Within ML-r2SCAN+rVV10, melt-quenched amorphous Al-La-Bi-Nb-O (cation ratio Al:La:Bi:Nb = 42:20:20:18) (remark: a learned potential made the glass) is found to have an energy of formation ΔE$_f$ of -2.92 eV atom⁻¹. a-Fe-Co-Ni-P (19 at.% Co, 12 at.% Ni and 11 at.% P, balance Fe) was studied in ML-r²SCAN (remark: a learned potential made the glass), where its energy of formation ΔE$_f$ equals -0.04 eV atom⁻¹. Within ML-r2SCAN+rVV10, melt-quenched amorphous Al$_{26.5}$Hf$_{15.5}$O$_{32.5}$N$_{25.5}$ (remark: a learned potential made the glass) is found to have an energy of formation ΔE$_f$ of -2.51 eV atom⁻¹. melt-quenched amorphous Si$_{25.6}$Al$_{5.9}$Zr$_{5.1}$O$_{49.4}$N$_{13.9}$ was studied in ML-r2SCAN+rVV10 (remark: a learned potential made the glass), where its energy of formation ΔE$_f$ equals -2.60 eV atom⁻¹. Within ML-r2SCAN+rVV10, melt-quenched amorphous Si-La-Al-O (cation ratio Si:La:Al = 56:31:13) (remark: a learned potential made the glass) is found to have an energy of formation ΔE$_f$ of -3.29 eV atom⁻¹. Within ML-r²SCAN, a-Pt-Nb-Ni (21 at.% Nb and 19 at.% Ni, balance Pt) (remark: a learned potential made the glass) is found to have an energy of formation ΔE$_f$ of -0.39 eV atom⁻¹. melt-quenched amorphous Te-Ag-Si-Ta (21 at.% Ag, 11 at.% Si and 10 at.% Ta, balance Te) was studied in ML-r2SCAN+rVV10 (remark: a learned potential made the glass), where its energy of formation ΔE$_f$ equals -0.04 eV atom⁻¹. Within ML-r2SCAN+rVV10, amorphous Zr41Al31Hf28 oxide (remark: a learned potential made the glass) is found to have an energy of formation ΔE$_f$ of -3.56 eV atom⁻¹. Within ML-r2SCAN+rVV10, melt-quenched amorphous Se-S-In-Sb (35 at.% S, 17 at.% In and 6 at.% Sb, balance Se) (remark: a learned potential made the glass) is found to have an energy of formation ΔE$_f$ of -0.22 eV atom⁻¹. Within ML-r²SCAN, amorphous W49Ti19Fe27Si5 (remark: a learned potential made the glass) is found to have an energy of formation ΔE$_f$ of 0.21 eV atom⁻¹. Within ML-r2SCAN+rVV10, amorphous P66Zr34 oxynitride with 74% N (remark: a learned potential made the glass) is found to have an energy of formation ΔE$_f$ of -1.57 eV atom⁻¹. melt-quenched amorphous Ga-Si-Zn-O (cation ratio Ga:Si:Zn = 89:9:2) was studied in ML-r2SCAN+rVV10 (remark: a learned potential made the glass), where its energy of formation ΔE$_f$ equals -2.09 eV atom⁻¹. Within ML-r2SCAN+rVV10, amorphous Al69Mg25La6 oxide (remark: a learned potential made the glass) is found to have an energy of formation ΔE$_f$ of -3.21 eV atom⁻¹. melt-quenched amorphous Al$_{21.7}$Hf$_{20.1}$O$_{29.1}$N$_{29.1}$ was studied in ML-r2SCAN+rVV10 (remark: a learned potential made the glass), where its energy of formation ΔE$_f$ equals -2.45 eV atom⁻¹. melt-quenched amorphous Al-Ta-O (cation ratio Al:Ta = 91:9) was studied in ML-r2SCAN+rVV10 (remark: a learned potential made the glass), where its energy of formation ΔE$_f$ equals -3.20 eV atom⁻¹. melt-quenched amorphous Te-As-S-Si (30 at.% As, 17 at.% S and 15 at.% Si, balance Te) was studied in ML-r2SCAN+rVV10 (remark: a learned potential made the glass), where its energy of formation ΔE$_f$ equals -0.07 eV atom⁻¹. Within ML-r²SCAN, amorphous Cu74Ta15W11 (remark: a learned potential made the glass) is found to have an energy of formation ΔE$_f$ of 0.21 eV atom⁻¹. Within ML-r2SCAN+rVV10, melt-quenched amorphous ZTO (Zn:Sn = 56:44) (remark: a learned potential made the glass) is found to have an energy of formation ΔE$_f$ of -1.67 eV atom⁻¹. amorphous Al60Ti27Sr13 oxide was studied in ML-r2SCAN+rVV10 (remark: a learned potential made the glass), where its energy of formation ΔE$_f$ equals -3.28 eV atom⁻¹. Within ML-r2SCAN+rVV10, amorphous Si92P6Co2 oxide (remark: a learned potential made the glass) is found to have an energy of formation ΔE$_f$ of -2.93 eV atom⁻¹. melt-quenched amorphous Si-Sr-O (cation ratio Si:Sr = 89:11) was studied in ML-r2SCAN+rVV10 (remark: a learned potential made the glass), where its energy of formation ΔE$_f$ equals -3.01 eV atom⁻¹. Within ML-r2SCAN+rVV10, amorphous S34Ge23Se18Te25 (remark: a learned potential made the glass) is found to have an energy of formation ΔE$_f$ of -0.14 eV atom⁻¹. melt-quenched amorphous La-Se-Sn (30 at.% Se and 7 at.% Sn, balance La) was studied in ML-r2SCAN+rVV10 (remark: a learned potential made the glass), where its energy of formation ΔE$_f$ equals -1.21 eV atom⁻¹. Within ML-r2SCAN+rVV10, melt-quenched amorphous IGZO (Ga:Zn:In = 57:24:19) (remark: a learned potential made the glass) is found to have an energy of formation ΔE$_f$ of -1.87 eV atom⁻¹.